{"compound": "amorphous Zn54Sn26Fe20 oxide", "method": "ML-r2SCAN+rVV10", "remark": "a learned potential made the glass", "density [g/cc]": 5.92}